Output of a DFT surrogate for materials that may not exist (not simulated directly).

ML-r²SCAN run on YNaW2O8 in C2/m, neutral O vacancy, O-rich finished: energy of formation = 5.31 eV
ML-PBEsol run on titanium gallium antimonide (Ti10Ga3Sb3) in P-62m, neutral V_Sb, Sb-rich growth conditions finished: energy of formation = 3.95 eV
ML-r²SCAN run on scandium telluride (ScTe) in Pnma, neutral V_Te, Te-rich growth conditions finished: energy of formation = 3.98 eV
ML-r2SCAN+U run on nickel hafnium oxide (Ni2HfO4) in Fd-3m, neutral V_Ni, Ni-rich growth conditions finished: energy of formation = 4.46 eV
ML-r²SCAN run on Pd12P2H5 in P-1, neutral V_P, P-rich growth conditions finished: energy of formation = 2.06 eV
ML-r²SCAN run on cobalt rhodium arsenide (Co2Rh2As) in Fdd2, neutral V_Co, Co-rich growth conditions finished: energy of formation = 0.57 eV
ML-r²SCAN run on Ga4Sb4TeS3O4 in Amm2, neutral Sb vacancy, Sb-rich finished: energy of formation = 0.81 eV
ML-r²SCAN run on Ca-Pd-Cd compound CaPdCd in Pnma, neutral V_Ca, Ca-rich growth conditions finished: energy of formation = 2.63 eV
ML-r²SCAN run on Li2CdGeTe2S2 in P1, neutral V_Li, Li-rich growth conditions finished: energy of formation = 2.88 eV
ML-r²SCAN run on Mg-Ni-Sn compound MgNiSn in F-43m, neutral V_Sn, Sn-rich growth conditions finished: energy of formation = 2.76 eV
ML-r²SCAN run on iron rhodium phosphide (FeRhP6) in C2/m, neutral V_P, P-rich growth conditions finished: energy of formation = 2.60 eV
ML-r2SCAN+rVV10 run on Cs2GeSeS2 in Imm2, neutral V_Cs, Cs-rich growth conditions finished: energy of formation = 4.10 eV
ML-r²SCAN run on Ta3Fe3Ag4Mo2Pd5 in P1, neutral V_Ta, Ta-rich growth conditions finished: energy of formation = 2.23 eV
ML-r²SCAN run on lithium yttrium titanium sulfide (Li3Y2TiS6) in C2/m, neutral V_S, S-rich growth conditions finished: energy of formation = 4.51 eV
ML-r²SCAN run on K-Sr-Pt compound KSr3Pt8 in R3m, neutral V_Sr, Sr-rich growth conditions finished: energy of formation = 2.76 eV
ML-r²SCAN run on BeN6O14 in Fdd2, neutral V_N, N-rich growth conditions finished: energy of formation = 1.06 eV
ML-r²SCAN run on barium nitride (Ba3N2) in Ia-3, neutral V_N, N-rich growth conditions finished: energy of formation = 0.99 eV
ML-r²SCAN run on CuCo2 in P63/mmc, neutral Cu vacancy, Cu-rich finished: energy of formation = 1.19 eV
ML-r2SCAN+rVV10 run on strontium chromium nitride (Sr5CrN5) in C2/m, neutral V_Sr, Sr-rich growth conditions finished: energy of formation = 2.86 eV
ML-r2SCAN+U run on Cr4O5F2 in C2221, neutral F vacancy, F-rich finished: energy of formation = 5.42 eV
ML-PBEsol run on Sr-Ir-Ba compound Sr2Ir4Ba3 in Cmce, neutral V_Sr, Sr-rich growth conditions finished: energy of formation = 1.76 eV
ML-r²SCAN run on calcium gallium oxide (CaGa4O7) in C2/c, neutral V_Ca, Ca-rich growth conditions finished: energy of formation = 11.62 eV
ML-r²SCAN run on sodium lanthanum yttrium sulfide (Na2LaYS4) in P2/m, neutral V_S, S-rich growth conditions finished: energy of formation = 5.03 eV
ML-r2SCAN+rVV10 run on Sr2Mg2Sb2Te in R-3m, neutral V_Te, Te-rich growth conditions finished: energy of formation = 4.63 eV